Machine-learning estimates

formula	method	remark	Schottky barrier to the conduction band [eV]
ScAg/Ga2AsSb(001) metal-semiconductor junction	ML-r2SCAN with HSE06 band edges	this method failed a lab check	-0.14